Predictions of a model fitted to DFT for known or invented materials (not first-principles results)

PrTiSbO6 (P-31c) | ML-r²SCAN (remark: 4f levels left out) | predicted band gap 3.6 eV
Fe(110)/X2 oxyorthosilicate-type Y<sub>2</sub>SiO<sub>5</sub>(−111) | ML-r2SCAN+rVV10 with HSE06 band edges | electron barrier 2.7 eV
ML ZrS<sub>2</sub> on a CoSi<sub>2</sub>(111) electrode | ML-r2SCAN+rVV10 | unrelaxed work of separation 0.6 J/m²
AuPt<sub>4</sub> (Immm, no. 71) | ML-GGA-PBEsol | bulk modulus 255 GPa
Mn<sub>2</sub>AsO<sub>2</sub>(PO<sub>4</sub>) (Pnma, no. 62), oxygen vacancy migration, ion charge: 2, path: the easiest | ML-r2SCAN+U on a learned potential's paths | migration barrier 0.6 eV
YAlGeO<sub>5</sub> (C2/c, no. 15), diffusion of interstitial aluminum, ion charge: 2, path: the easiest | ML-r2SCAN on a learned potential's paths | migration barrier 1.0 eV
YPSe<sub>4</sub> (C2, no. 5) | ML-r2SCAN+rVV10 | mean electron effective mass 0.7 m_e
Y<sub>4</sub>MgIr (F-43m, no. 216) | ML-r²SCAN | plasma frequency 1.3 eV
a-SiO<sub>2</sub>/a-HfO<sub>2</sub> interface with Ho–Dy oxide interlayer (cation ratio 50:50) | ML-r²SCAN (remark: a learned potential made the glass; this method failed a lab check; the HfO2 is largely crystalline) | threshold shift -0.36 V
ordered Ta<sub>0.5</sub>Nb<sub>2.5</sub>Ir (P-4m2, no. 115), (001)-oriented surface | ML-r²SCAN | work function 4.0 eV
Y<sub>0.5</sub>La<sub>0.5</sub>ScO<sub>3</sub>/BaTi<sub>0.5</sub>Sn<sub>0.5</sub>O<sub>3</sub> heterostructure on Ba<sub>0.5</sub>Pb<sub>0.5</sub>Sn<sub>0.5</sub>Ti<sub>0.5</sub>O<sub>3</sub>(001) | an ML model of a dielectric-dependent hybrid with spin–orbit coupling (remark: this method failed a lab check) | hole barrier from the first layer into the second 0.2 eV
ML MoSSe (Se side down) on a MoSi<sub>2</sub>(110) electrode | ML-r2SCAN+rVV10 with HSE06 band edges (remark: this method failed a lab check) | electron barrier 0.7 eV
a-Al<sub>2</sub>O<sub>3</sub>-ZrO<sub>2</sub>-TiO<sub>2</sub> (molar ratio 47.1:48.5:4.4) | ML-r2SCAN with HSE06's shift (remark: a learned potential made the glass; this method failed a lab check) | predicted Tauc gap 4.8 eV
Th(100) (Fm-3m) deposited on GaGeTe(0001) (R-3m) | ML-r2SCAN+rVV10 with HSE06 band edges (remark: this method failed a lab check) | electron barrier 0.6 eV
Ru<sub>2</sub>Si(010) (Pnma)/Au<sub>2</sub>F(10-10) (P-3m1) interface | ML-r2SCAN+rVV10 (remark: this method failed a lab check) | work of separation 2.5 J/m²
La<sub>2</sub>Ir<sub>3</sub>Zn<sub>2</sub> (F-43m, no. 216) | ML-r²SCAN | plasma frequency 2.6 eV
lutetium oxide (Ia-3, no. 206), native oxygen interstitial | ML-DD-RSH-CAM (remark: further charges may be stable) | transition level above valence band (+1/0) 1.6 eV
Hf3TiRu2 (P4/mmm) | ML-r²SCAN | plasma frequency 3.2 eV
Ni<sub>9</sub>O<sub>14</sub> (C2/m, no. 12) | ML-HSE06, on the structure from r2SCAN+U | electronic permittivity 6.9
a-HfO<sub>2</sub>-WO<sub>3</sub> (molar ratio 69:31) | ML-r²SCAN (remark: a learned potential made the glass) | static dielectric constant 15
KLaZrO<sub>4</sub> (P-42<sub>1</sub>m, no. 113) | ML-r²SCAN | hole mass 5 m_e
Sn<sub>3</sub>NdAlTi<sub>3</sub>O<sub>12</sub> (R3c, no. 161) | ML-r²SCAN (remark: 4f levels left out) | predicted band gap 1.9 eV
Mg<sub>2</sub>BiTiTaO<sub>8</sub> (C2, no. 5), (100)-oriented surface | ML-r²SCAN | ionization energy 5.9 eV
amorphous Bi<sub>2</sub>O<sub>3</sub>-doped P<sub>2</sub>O<sub>5</sub> (16 mol% Bi<sub>2</sub>O<sub>3</sub>) | ML-r2SCAN+rVV10 (remark: a learned potential made the glass) | Young's modulus 52 GPa